# Values estimated by a neural network for real and hypothetical materials (not calculations)

| formula | theory | free energy of solute segregation to grain boundaries [eV] |
|---|---|---|
| Mg in Co at 500 K | ML-DFT (r2SCAN) | -0.54 |